Predictions of a model fitted to DFT for materials that may not exist (not simulated directly)

[ML-r2SCAN] CuGa5IrMoTi (P4/nmm): shear modulus = 70 GPa
[ML-PBEsol] Ga4LaTi2 (I4/mmm): shear modulus = 53 GPa
[ML-r2SCAN] N4Ta4V (I4/m): shear modulus = 168 GPa
[ML-r2SCAN] SrNiAgGe2 (I-4m2): shear modulus = 36.5 GPa
[ML-r2SCAN] Au15MoRh40 (P1): shear modulus = 82 GPa
[ML-PBEsol] Pt2AlGe (P21/c): shear modulus = 63 GPa
[ML-r2SCAN] Mn4WZn (F-43m): shear modulus = 85 GPa
[ML-r2SCAN] Ag2Au6Ba3Ge6Y6 (P-3m1): shear modulus = 31.9 GPa